Predictions of a model fitted to DFT for real and hypothetical materials

| formula | space group | theory | result |
|---|---|---|---|
| ordered Mg₀.₅Zn₀.₅In₃ | P-4m2 | ML-r2SCAN | elastic constant (C44) 7.2 GPa |
| MgTi₃Cr₄Ag₈Rh₄ | R-3 | ML-r2SCAN | Young's modulus 128 GPa |